Approximate values from a learned model for materials that may not exist

titanium cadmium boride (Ti$_5$CdB$_8$) (P-6m2) by ML-r²SCAN → resistivity times mean free path 20.8 ×10⁻¹⁶ Ω m²